A fitted model's guesses for known or invented materials.

ML-r2SCAN meta-GGA gives the (211) facet of CaF6Ti (Fm-3m) an ionisation energy of 9.16 eV.
ML-r2SCAN meta-GGA predicts that Ca2RuPtMg2 (Pmc21) has a plasma frequency of 2.90 eV.